Machine-learning estimates, not calculations

{"compound": "rutile TiO2", "system": "interstitial Mn with charge +2", "method": "ML-estimated HSE06", "diffusion barrier [eV]": 0.87}